Hf3V3Ge2Pt (space group R-3m)
functional: ML-r2SCAN
plasma energy: 2.1 eV

Sr2Mg12In7 (space group No. 147)
functional: ML-r2SCAN
plasma energy: 3.6 eV

Sr8Mn3Al36Fe9 (space group No. 5)
functional: ML-r2SCAN
plasma energy: 1.7 eV

V3AlC (space group No. 63)
functional: ML-r2SCAN
plasma energy: 2.6 eV

Ca3ZnSn2 (space group No. 62)
functional: ML-r2SCAN
plasma energy: 1.3 eV

La2Sc3 (space group No. 166)
functional: ML-r2SCAN
plasma energy: 2.7 eV

AgCuSn2Te4 (space group No. 42)
functional: ML-r2SCAN+rVV10
plasma energy: 2.7 eV

Y5Cu2In (space group No. 140)
functional: ML-r2SCAN
plasma energy: 2.0 eV

Sr3Ti3Al8Si10 (space group No. 194)
functional: ML-r2SCAN
plasma energy: 2.3 eV

CaBi6S4 (space group No. 166)
functional: ML-r2SCAN+rVV10
plasma energy: 1.6 eV

Ti4Ga5Fe2Sn3 (space group No. 186)
functional: ML-r2SCAN
plasma energy: 1.6 eV

Rh5Pt6In (space group No. 65)
functional: ML-r2SCAN
plasma energy: 4.7 eV